These calculated values have been blurred a little, so none is exact

HfO2 (space group Pca21), La on Hf's site next to Si on Hf's site; approximate HSE06 (remark: the host may rearrange around La_Hf–Si_Hf(+1)); binding energy (positive if they attract) (La_Hf(0) + Si_Hf(+1) → La_Hf–Si_Hf(+1)) 0.75 eV
theta-Al2O3, complex of the Al monovacancy and one H atom in an interstitial position at nearest-neighbour separation; approximate HSE06; binding energy (positive if they attract) (between neutral defects) 5.77 eV
beta-Ga2O3 (space group C2/m), complex of C at an O site and Hf on the Ga site; approximate HSE06 (remark: C_O–Hf_Ga(+5) may not be converged; the host may rearrange around C_O–Hf_Ga(+5)); binding energy (positive if they attract) (C_O(+4) + Hf_Ga(+1) → C_O–Hf_Ga(+5)) -2.22 eV
zinc-blende GaAs, first-neighbour pair formed by substitutional Cu on the Ga site and In substituting for Ga; approximate HSE06; binding energy with pair and constituents neutral -0.55 eV
silicon, Sb at a site normally held by Si with an interstitial F atom as its nearest neighbour; approximate HSE06; energy lowering upon pairing, Sb_Si(+1) + F_i(+1) → Sb_Si–F_i(+2) -0.87 eV
HfZrO4 (space group Pc), Y on the Hf sublattice and Y substituting for Zr on neighbouring sites, an ordered alloy; approximate HSE06 (remark: the host may rearrange around Y_Hf–Y_Zr(+2); the host may rearrange around Y_Hf–Y_Zr(+1)); energy of the +2/+1 transition above the valence band top 0.5 eV
SiC, vacancy-assisted B on C sites (with V_C) carrying total charge +1, 3C; approximate HSE06; activation energy for migration (in all three dimensions) 6.15 eV
hexagonal GaN, single S atom replacing N adjacent to a single In atom replacing Ga; approximate HSE06; neutral binding energy 0.33 eV
crystalline InGaZnO4, with Ga and Zn ordered in rows, single In vacancy paired with the Li_Zn substitutional defect at nearest-neighbour distance; approximate HSE06 (remark: Li_Zn–v_In(-4) may not be converged; Li_Zn–v_In can rearrange into a lower defect); charge transition level (-3/-4) below the conduction band minimum 0.44 eV
monoclinic ZrO2, nearest-neighbor pair of gallium substituting for zirconium and substitutional aluminum on the zirconium sublattice; approximate HSE06; neutral-state association energy 1.59 eV
AlN (space group P63mc), +1 state of Cl in interstitial configuration, wurtzite; approximate r2SCAN; diffusion barrier (in all three dimensions) 1.38 eV
diamond, nearest-neighbor pair of a V_C vacancy and substitutional B on the C sublattice; approximate HSE06 (remark: B_C–v_C(-3) may not be converged); energy released by the reaction B_C(-1) + v_C(-2) → B_C–v_C(-3) -1.16 eV